Compound	Symmetry	Method	Young's modulus of elasticity [GPa]
Mn8Si	Cmcm	ML-DFT-PBEsol	273
KCaB5O9	P21/c	ML-DFT-r2SCAN	68
NaAuIn4	Cmcm	ML-DFT-r2SCAN	48.6
TiV4	C2/m	ML-DFT-r2SCAN	112
Ni2MnGe3(AsO4)6	R3	ML-r2SCAN+U	145
Cu6TiGeS8	F-43m	ML-DFT-r2SCAN	67
Ba4EuFe3O12	P-1	ML-r2SCAN+U	116
HfSiN	Imma	ML-DFT-r2SCAN	278